Machine-learning estimates for possibly hypothetical materials (not simulated directly)

Crystal & Symmetry & Functional & Bulk modulus B [GPa] \\
\hline
V3Ru4Ir & Pmmm & ML-r2SCAN & 287 \\